Rough figures, taken from calculations and perturbed at random.

In the case of La2Sn5/Ge (001) (remark: this method failed its lab check), the n-type SBH from approximate r²SCAN with HSE06 band edges is about 1.0 eV.
Using approximate r²SCAN with hybrid band edges, we find that the conduction-band offset ΔE_c (Hf0.7Ta0.3O2.15 relative to SiGe3) for amorphous Hf0.7Ta0.3O2.15 on SiGe3 (remark: a learned potential made the glass; this method failed its lab check) is about 1.24 eV.
Going by approximate r²SCAN with hybrid band edges, the conduction-band offset ΔE_c (Ca0.7Si0.3O1.11N0.12 relative to InP) for the a-Ca0.7Si0.3O1.11N0.12–InP interface (remark: a learned potential made the glass; this method failed its lab check) should be about 2.42 eV.
Within the approximate r²SCAN with HSE06 band edges approximation, the n-type SBH for AuPb2/β-Ga2O3 (100) (remark: this method failed its lab check) takes the value 0.51 eV.
Evaluating the n-type SBH for Sc/AlN (10-10) (remark: this method failed its lab check) with approximate r²SCAN with HSE06 band edges gives about 1.8 eV.
According to approximate r²SCAN+rVV10 with HSE06 band edges, the n-type SBH for a WB (112) (I41/amd)/PbTiO3 (100) (P4mm) stack (remark: this method failed a lab check: a barrier's change between two metals on one substrate) equals 0.3 eV.
At the approximate r²SCAN+rVV10 with HSE06 band edges level, the n-type SBH for Im-3m Mo(110) on Ia-3 Gd2O3(110) (remark: this method failed a lab check: a barrier's change between two metals on one substrate; 4f levels left out) is 1.64 eV.
The approximate r²SCAN+rVV10 with HSE06 band edges number for the n-type SBH of a Ta4AlC3 (0001) (P63/mmc)/BP (111)B (F-43m) stack (remark: this method failed a lab check: a barrier's change between two metals on one substrate) is about 1.4 eV.
Question: For monolayer phosphorene on NiTe2 (remark: this method failed a lab check: a barrier's change between two contacts, against spectra), what is the n-type SBH in approximate r²SCAN+rVV10 with HSE06 band edges? Answer: 1.31 eV.
Using approximate r²SCAN+rVV10 with HSE06 band edges, we find that the n-type SBH for P4/mmm FePt(101) on P21/c La2SiO5(010) (remark: this method failed a lab check: a barrier's change between two metals on one substrate) is 2.75 eV.
